Machine-learning estimates for known or invented materials:

## Sc20GaAuC4O3 (space group Cmcm)
ML-r²SCAN results
transverse speed of sound: 3.70 km/s

## Mg<sub>5</sub>Ca<sub>3</sub>Te<sub>8</sub> (space group R-3m)
ML-r2SCAN+rVV10 results
transverse speed of sound: 2.53 km/s

## CrTiO<sub>4</sub>(SeO<sub>4</sub>) (space group P-1)
ML-r²SCAN results
transverse speed of sound: 2.62 km/s

## Sr<sub>2</sub>MgSb (space group Fm-3m)
ML-r²SCAN results
transverse speed of sound: 2.22 km/s

## Mg7Ti4AlPt8 (space group Cmc21)
ML-r²SCAN results
transverse speed of sound: 2.30 km/s

## MgMnZrS<sub>4</sub> (space group Imma)
ML-r²SCAN results
transverse speed of sound: 2.73 km/s

## Sc<sub>2</sub>W<sub>3</sub>Se<sub>12</sub> (space group Pbcn)
ML-r²SCAN results
transverse speed of sound: 1.60 km/s

## BeV18Fe3Si3Ni3 (space group R-3)
ML-r²SCAN results
transverse speed of sound: 4.08 km/s

## MnTeSe<sub>4</sub> (space group C2/m)
ML-r2SCAN+rVV10 results
transverse speed of sound: 1.75 km/s

## SrRuZnSn (space group R-3m)
ML-r²SCAN results
transverse speed of sound: 1.94 km/s

## Mg<sub>8</sub>PdNb<sub>2</sub> (space group I4/mmm)
ML-r²SCAN results
transverse speed of sound: 3.18 km/s

## Cu2PO4 (space group P-1)
ML-r²SCAN results
transverse speed of sound: 2.87 km/s

## ZnCo6In (space group P-1)
ML-r²SCAN results
transverse speed of sound: 2.45 km/s

## Ca<sub>2</sub>BaAg<sub>2</sub>Al<sub>7</sub> (space group R-3m)
ML-r²SCAN results
transverse speed of sound: 3.22 km/s

## Tl<sub>2</sub>TiO<sub>3</sub> (space group C2/c)
ML-r2SCAN+U results
transverse speed of sound: 1.43 km/s

## CoCu (space group P3m1)
ML-r²SCAN results
transverse speed of sound: 2.87 km/s

## CoPtSn<sub>2</sub> (space group P-3m1)
ML-r²SCAN results
transverse speed of sound: 2.20 km/s

## BaMg5Pd2 (space group Immm)
ML-r2SCAN+rVV10 results
transverse speed of sound: 2.13 km/s

## SrTi<sub>4</sub>N<sub>5</sub> (space group R-3m)
ML-r²SCAN results
transverse speed of sound: 5.44 km/s

## GeS (space group Fm-3m)
ML-r2SCAN+rVV10 results
transverse speed of sound: 3.57 km/s

## Sr<sub>3</sub>Fe<sub>2</sub> (space group P4/mbm)
ML-r²SCAN results
transverse speed of sound: 1.82 km/s

## BaLi<sub>2</sub>Se<sub>2</sub> (space group Pnma)
ML-r²SCAN results
transverse speed of sound: 2.35 km/s

## Sr2LaCu2GaO7 (space group Ima2)
ML-r²SCAN results
transverse speed of sound: 3.22 km/s

## Ta<sub>2</sub>O<sub>2</sub>GeZn (space group Pmc2<sub>1</sub>)
ML-r²SCAN results
transverse speed of sound: 2.55 km/s